Values estimated by a neural network.

At the ML-r2SCAN level, orthorhombic RbLiLa₂O₄ (space group Cmcm) shows a high-frequency dielectric constant of 3.65.
At the ML-HSE06 level, orthorhombic Li₃AgCl₄ (space group Pmn2₁) shows a high-frequency dielectric constant of 2.62.
According to ML-r2SCAN, orthorhombic SrHgS₂ (space group Pna2₁) has a high-frequency dielectric constant of 5.17.
According to ML-r2SCAN and r2SCAN+rVV10, monoclinic CdSe₂ (space group P2/c) has a high-frequency dielectric constant of 9.5.
According to ML-r2SCAN, triclinic Ge₈Se₇Te (space group P1̄) has a r2SCAN electronic dielectric constant of 14.0.
According to ML-r2SCAN, hexagonal CaSr₄O₅ (space group P6/mmm) has a r2SCAN electronic dielectric constant of 3.52.
At the ML-HSE06 level, rhombohedral CdFe₂O(BO₃)₂ (space group R32) shows a high-frequency dielectric constant of 3.06.
At the ML-r2SCAN+U and HSE06 level, monoclinic Ni₂In₂O₅ (space group C2/c) shows a high-frequency dielectric constant of 4.42.
According to ML-HSE06, orthorhombic Ra₃CdTa₂O₉ (space group Ibca) has a high-frequency dielectric constant of 4.21.
According to ML-r2SCAN, orthorhombic MgB₂C₂ (space group Cmce) has a high-frequency dielectric constant of 8.4.
According to ML-r2SCANh, Li2Hf6O13 (space group C2/m) has a high-frequency dielectric constant of 3.67.
According to ML-r2SCAN, rhombohedral Zn₂In₂S₅ (space group R3m) has a r2SCAN electronic dielectric constant of 6.91.